Output of a DFT surrogate for real and hypothetical materials.

titanium dioxide (112) (I4₁/amd) with a strontium selenide (100) (Fm3̄m) overlayer by ML-r2SCAN+rVV10 with HSE06 band edges -> VBO (SrSe relative to TiO₂) 2.9 eV
Pbam PbZrO3(100) on Pm-3m LaAlO3(110) by ML-r2SCAN+rVV10 with HSE06 band edges -> VBO (PbZrO₃ relative to LaAlO₃) 1.6 eV
carbon(111) (Fd3̄m) with an Ag₅SbS₄(110) (Cmc2₁) overlayer, coincidence cell 2 by ML-r2SCAN+rVV10 with HSE06 band edges -> VBO (Ag₅SbS₄ relative to C) 1.0 eV
barium hydride (001) (Pnma) with a barium hexafluorosilicate (112̄0) (R3̄m) overlayer, coincidence cell 2 by ML-r2SCAN+rVV10 with HSE06 band edges -> VBO (BaSiF₆ relative to BaH₂) -5.1 eV
lanthanum oxytelluride (103) (I4/mmm) with a cesium lead bromide (110) (Pm3̄m) overlayer by ML-r2SCAN+rVV10 with HSE06 band edges -> VBO (CsPbBr₃ relative to La₂O₂Te) -0.3 eV
I4/mcm CsN3(100) on C2/c Bi2Se3O10(110) by ML-r2SCAN+rVV10 with HSE06 band edges -> VBO (CsN₃ relative to Bi₂Se₃O₁₀) 1.4 eV
I4/mmm Ba2ZrS4(001) on Fm-3m CaO(100) by ML-r2SCAN+rVV10 with HSE06 band edges -> VBO (Ba₂ZrS₄ relative to CaO) 0.8 eV
Ibam SiS2(010) on P-4m2 CdZnTe2(100) [zincblende (110)], fit 2 by ML-r2SCAN+rVV10 with HSE06 band edges -> VBO (SiS₂ relative to CdZnTe₂) -1.6 eV